Estimates for ideal, clean interfaces

ML-estimated r²SCAN+rVV10 gives the Fdd2 Y3Ge5(001)/Fm-3m sodium chloride (100) interface (remark: this method failed a lab check: work of separation) a work of interfacial separation of 0.3 J/m2.
ML-estimated r²SCAN+rVV10 gives the Pm-3m ruthenium aluminide (100)/Pm-3m YMg(100) interface a work of interfacial separation of 4.28 J/m2.
ML-estimated r²SCAN+rVV10 predicts that the Pm-3m ScPd3(110)/R-3m NaTmS2(0001) interface (remark: this method failed a lab check: work of separation) has a work of interfacial separation of 1.24 J/m2.
ML-estimated r²SCAN+rVV10 gives the Pm-3m neodymium hexaboride (111)/P4/mmm Sr2Nb5O9(001) interface a work of interfacial separation of 1.22 J/m2.
ML-estimated r²SCAN+rVV10 gives the P-3m1 dititanium oxide (0001)/P4/mmm TaRu(101) interface a work of interfacial separation of 4.8 J/m2.
ML-estimated r²SCAN+rVV10 predicts that Ir(001) on Ta-ended TaN(10−11) (tungsten carbide structure) (remark: this method has passed no lab check, and failed one on pairs that react) has a work of separation (WoS) of 5.92 J/m2.
ML-estimated r²SCAN+rVV10 predicts that the P4mm lead titanate (100)/F-43m titanium cobalt antimonide (110) interface has a work of interfacial separation of 1.75 J/m2.
ML-estimated r²SCAN+rVV10 gives the I4/mmm indium(001)/Pbcn aluminum tantalate (010) interface (remark: this method failed a lab check: work of separation) a work of interfacial separation of 0.54 J/m2.
ML-estimated r²SCAN+rVV10 gives the R-3c gallium fluoride (10-14)/F-43m SiGe(110) interface a work of interfacial separation of 1.33 J/m2.
ML-estimated r²SCAN+rVV10 gives the P4/nmm HfSiS(001)/Fm-3m thorium(100) interface a work of interfacial separation of 1.95 J/m2.
ML-estimated r²SCAN+rVV10 gives the Cmcm Hf3AlN(010)/Im-3m molybdenum(110) interface a work of interfacial separation of 4.92 J/m2.
ML-estimated r²SCAN+rVV10 predicts that the I4/mcm dihafnium silicide (211)/P21/m zirconium trisulfide (001) interface (remark: this method failed a lab check: work of separation) has a work of interfacial separation of 2.31 J/m2.
ML-estimated r²SCAN+rVV10 predicts that the strontium(111)/calcium molybdate (001) interface (remark: this method failed a lab check: a work of adhesion's change between two substrates) has a work of separation (WoS) of 1.14 J/m2.
ML-estimated r²SCAN+rVV10 gives the Pm-3m yttrium hexaboride (110)/Cmcm Fe3Al2Si4(010) interface a work of interfacial separation of 2.95 J/m2.
ML-estimated r²SCAN+rVV10 gives P21/m Ir4Si5(001) on C2/m Al2O3(100) (remark: this method failed a lab check: work of separation) a work of interfacial separation of 0.55 J/m2.
ML-estimated r²SCAN+rVV10 predicts that Ir(001) on Ti5Si3(10−10) (Mn5Si3 structure) (remark: this method has passed no lab check, and failed one on pairs that react) has a work of separation (WoS) of 5.72 J/m2.
ML-estimated r²SCAN+rVV10 predicts that the Pm-3m TiTc(100)/I4/mmm barium peroxide (110) interface (remark: this method failed a lab check: work of separation) has a work of interfacial separation of 4.96 J/m2.
ML-estimated r²SCAN+rVV10 gives the P-3m1 discandium carbide (0001)/I4/mcm copper dialuminide (110) interface a work of interfacial separation of 2.78 J/m2.
ML-estimated r²SCAN+rVV10 gives the I4/mcm ditantalum boride (001)/P63/mmc tantalum disulfide (0001) interface a work of interfacial separation of 2.77 J/m2.
ML-estimated r²SCAN+rVV10 gives Cmcm ScSi(001) on P-3m1 SiTe2(10-10) a work of interfacial separation of 1.52 J/m2.
ML-estimated r²SCAN+rVV10 gives the Pnma platinum monogermanide (011)/Pnnm Ti2Se(010) interface a work of interfacial separation of 2.89 J/m2.
ML-estimated r²SCAN+rVV10 predicts that P4/mmm BaNb4O6(001) on Pm-3m NiAl(110) has a work of interfacial separation of 1.5 J/m2.
ML-estimated r²SCAN+rVV10 gives Im-3m Li(100) on P4/mmm CuAu(110) a work of interfacial separation of 2.4 J/m2.
ML-estimated r²SCAN+rVV10 predicts that the P63/mmc dysprosium(10-10)/R-3m Sr3P2O8(01-12) interface (remark: this method failed a lab check: work of separation) has a work of interfacial separation of 1.49 J/m2.